Provenance: each value below was estimated by a machine-learned model emulating the named method, and none was calculated or measured. Some random noise has been added.

Turning to a complex of one O atom in place of a host Si atom and a single W atom replacing Ge at nearest-neighbour separation in SiGe, ordered as zinc blende (the real alloy is random), the ML-predicted HSE06 pair dissociation energy (energy needed to split the neutral pair into isolated neutral defects) amounts to about 2.8 eV.
Here the separation energy per unit area (after relaxation, impurity kept on the side that minimizes the energy) for α-cristobalite-type SiO2(111) covered first with an amount of Zr equivalent to 1.07 ML and then with Pt(001) (remark: this method failed a lab check: a work of adhesion's change between two substrates) is given by ML-predicted r2SCAN+rVV10 as 1.94 J/m².
Turning to a film of Cu(111) on VB(101) (CrB structure) with O at an areal density of 11.8 nm^-2 at the interface (remark: not checked against measurements), the ML-predicted r2SCAN interfacial work of separation amounts to about 0.5 J/m².
At the ML-predicted r2SCAN level, the relaxed work of separation (cost per unit area of detaching the film, with the impurity on the more favourable face) for the Sn(100)/MoSi-ended A15-type Mo3Si(001) interface after the addition of N at 9.5 atoms per nm² (remark: not checked against measurements) is 1.0 J/m2.
